Estimates from a network trained on simulations for materials that may not exist:

We ran ML-r²SCAN+rVV10 on a-Zn0.38Zr0.38Ga0.24O1.5 (remark: a learned potential made the glass) and found that its average bond length is 2.032 Å.
When a-Ge0.38Hf0.35P0.27O2.135 is calculated with ML-r²SCAN+rVV10 (remark: a learned potential made the glass), the average bond length is 1.861 Å.
When amorphous Sr56Ta44 oxide is calculated with ML-r²SCAN+rVV10 (remark: a learned potential made the glass), the average bond length is 2.340 Å.
When a-Al0.37Si0.33B0.3OxNy (N/(N+O) = 0.23) is calculated with ML-r²SCAN+rVV10 (remark: a learned potential made the glass), the average bond length is 1.664 Å.
When a-Si0.47Al0.47Na0.06O1.675 is calculated with ML-r²SCAN+rVV10 (remark: a learned potential made the glass), the average bond length is 1.771 Å.
We ran ML-r²SCAN+rVV10 on a-In0.55Ga0.2Sn0.18Al0.07O1.59 (remark: a learned potential made the glass) and found that its average bond length is 2.075 Å.
When amorphous As21W3S76 is calculated with ML-r²SCAN+rVV10 (remark: a learned potential made the glass), the average bond length is 2.211 Å.
We ran ML-r²SCAN+rVV10 on a-S21Sb20Te59 (remark: a learned potential made the glass) and found that its average bond length is 2.731 Å.
When a-C98Pt2 (mass density 3.090 g cm⁻³) is calculated with ML-r²SCAN+rVV10 (remark: a learned potential made the glass), the average bond length is 1.543 Å.
We ran ML-r²SCAN on amorphous Ti48Al25W22Ta5 (remark: a learned potential made the glass) and found that its average bond length is 2.872 Å.
When amorphous Si59Al21B20 oxide is calculated with ML-r²SCAN+rVV10 (remark: a learned potential made the glass), the average bond length is 1.608 Å.
When a-Hf0.57Zr0.22La0.21O1.895 is calculated with ML-r²SCAN+rVV10 (remark: a learned potential made the glass), the average bond length is 2.204 Å.